Estimated by a model fitted to DFT

* Nb₃Au (110)/ZrMo₂ (110) junction: ML-predicted r2SCAN+rVV10 work of separation W_sep 5.6 J/m2
* SnO₂ (100)/LaCuOS (101) junction: ML-predicted r2SCAN+rVV10 work of separation W_sep 1.33 J/m2
* AuSn (101̄1)/BaMg₂Bi₂ (0001) junction: ML-predicted r2SCAN+rVV10 (remark: this method failed a lab check: work of separation) work of separation W_sep 1.15 J/m2
* Pnnm CrB4(001) on Fm-3m Li2Se(111): ML-predicted r2SCAN+rVV10 (remark: this method failed a lab check: work of separation) work of separation W_sep 0.89 J/m2
* CoPt (001)/RuSb₂ (101) junction: ML-predicted r2SCAN+rVV10 (remark: this method failed a lab check: work of separation) work of separation W_sep 2.78 J/m2
* Fe(110) on NaCl(001) (rock salt structure): ML-predicted r2SCAN+rVV10 (remark: this method failed a lab check: a work of adhesion's change between two substrates) work of separation W_sep 0.48 J/m2
* Ga (001)/In (101) junction: ML-predicted r2SCAN+rVV10 work of separation W_sep 1.05 J/m2
* IrO₂ (100)/Si (110) junction: ML-predicted r2SCAN+rVV10 (remark: this method failed a lab check: work of separation) work of separation W_sep 4.09 J/m2
* LiZnN (100)/CaO (100) junction: ML-predicted r2SCAN+rVV10 work of separation W_sep 1.65 J/m2
* Fm-3m Rb2S(110) on F-43m NdPdBi(110): ML-predicted r2SCAN+rVV10 work of separation W_sep 0.71 J/m2
* Ta₅N₆ (101̄0)/rhombohedral Ga₂O₃ (011̄2) junction: ML-predicted r2SCAN+rVV10 (remark: this method failed a lab check: work of separation) work of separation W_sep 3.06 J/m2
* Zr₂Se (010)/Ag₃PS₄ (010) junction: ML-predicted r2SCAN+rVV10 (remark: this method failed a lab check: work of separation) work of separation W_sep 2.7 J/m2
* Ta (110)/Ta₂O₅ (111) junction: ML-predicted r2SCAN+rVV10 (remark: this method failed a lab check: work of separation) work of separation W_sep 2.55 J/m2
* Pm-3m PrCd(100) on P6/mmm CoSn(10-10): ML-predicted r2SCAN+rVV10 work of separation W_sep 3.06 J/m2
* Fm-3m Ir(100) on P63/mcm Y5Si3(10-10): ML-predicted r2SCAN+rVV10 work of separation W_sep 5.51 J/m2
* GdSb (100)/La₂O₂S (011̄1) junction: ML-predicted r2SCAN+rVV10 (remark: this method failed a lab check: work of separation) work of separation W_sep 0.96 J/m2
* CoSn₂ (101)/TaO₂ (100) junction: ML-predicted r2SCAN+rVV10 work of separation W_sep 0.87 J/m2
* Ru₂B₃ (101̄0)/TiB₂ (101̄2) junction: ML-predicted r2SCAN+rVV10 work of separation W_sep 4.93 J/m2
* Pnnm NiSb2(101) on Fm-3m Cu(110): ML-predicted r2SCAN+rVV10 work of separation W_sep 1.98 J/m2
* Fm-3m Au(100) on P-3m1 SrZn2As2(10-11): ML-predicted r2SCAN+rVV10 (remark: this method failed a lab check: work of separation) work of separation W_sep 1.3 J/m2
* Ba₂ZnSb₂ (110)/CuInO₂ (011̄2) junction: ML-predicted r2SCAN+rVV10 work of separation W_sep 0.68 J/m2
* tetragonal YSi₂ (103)/Ti₂AlC (0001) junction: ML-predicted r2SCAN+rVV10 work of separation W_sep 3.62 J/m2
* Ir (110)/NaCl (110) junction: ML-predicted r2SCAN+rVV10 (remark: this method failed a lab check: work of separation) work of separation W_sep 0.94 J/m2
* Zr₃Te (110)/Zr₃Al₃C₅ (0001) junction: ML-predicted r2SCAN+rVV10 work of separation W_sep 3.73 J/m2
* YbHg (111)/SrCl₂ (111) junction: ML-predicted r2SCAN+rVV10 (remark: this method failed a lab check: work of separation) work of separation W_sep 0.42 J/m2
* P63mc BeO(10-10) on P-3c1 Mg4Nb2O9(0001): ML-predicted r2SCAN+rVV10 work of separation W_sep 1.64 J/m2
* Cu₁₅Si₄ (110)/Ni₂B (101) junction: ML-predicted r2SCAN+rVV10 work of separation W_sep 3.84 J/m2
* Pt₃Si (101̄)/SrHg (110) junction: ML-predicted r2SCAN+rVV10 work of separation W_sep 2.45 J/m2
* hexagonal Co (101̄1)/TaSi₂ (101̄0) junction: ML-predicted r2SCAN+rVV10 work of separation W_sep 4.14 J/m2
* Pm-3m Ni3Si(100) on I4/mcm Mo2B(001): ML-predicted r2SCAN+rVV10 work of separation W_sep 5.81 J/m2
* molybdenum disilicide-type WSi₂ (001) covered by Be (0001): ML-predicted r2SCAN+rVV10 (remark: this method has passed no lab check, and failed one on pairs that react) work of separation W_sep 2.46 J/m2
* YSi (001)/hexagonal MoS₂ (0001) junction: ML-predicted r2SCAN+rVV10 (remark: this method failed a lab check: work of separation) work of separation W_sep 0.91 J/m2